Machine-learning estimates, not calculations

HfSiS(001) (P4/nmm) covered by Ni2Si(100) (Pnma); estimated r2SCAN+rVV10; work per unit area to separate the interface into two free surfaces: 1.73 J m⁻²